hexagonal Mg(10-11)/trigonal GaAsO4(0001); ML-r²SCAN+rVV10 (remark: this method failed a lab check); work of separation 2.74 J/m²